A machine-learned model estimated all of the following values to approximate the stated functional; they are not calculations or measurements. Some random noise has been added.

Going by surrogate HSE06, the pair binding energy (energy of the isolated neutral defects minus that of the neutral pair) for a complex of Sb on the Ti sublattice and one Ti atom in an interstitial position at nearest-neighbour separation in TiO2 (P42/mnm) should be about -0.6 eV.
System: an extra Ag atom between lattice sites as a nearest neighbour of F occupying one As site in zinc-blende AlAs; functional: surrogate HSE06; binding energy (separated minus paired, all defects neutral): 1.7 eV.
Question: For a pair of adjacent defects in bulk 2H-WSe2 comprising the Ge-on-W substitution and the Br-on-Se substitution, what is the neutral-pair binding energy (positive when the pair is more stable than its separate neutral parts) in surrogate HSE06? Answer: 1.8 eV.
The surrogate HSE06 number for the defect-pair binding energy of vanadium at an interstitial site paired with a single O vacancy at nearest-neighbour distance in polar orthorhombic HfO2 (remark: all defects neutral) is 1.0 eV.
With surrogate HSE06, the binding energy (energy released when two neutral defects form a neutral pair) for the Cl-on-O substitution paired with P occupying one O site at nearest-neighbour distance in rutile GeO2 is 1.87 eV.
According to surrogate HSE06, the binding energy (energy released when two neutral defects form a neutral pair) for the 1NN complex of an extra Al atom between lattice sites with one Fe atom in an interstitial position in La2O3 equals about 1.1 eV.
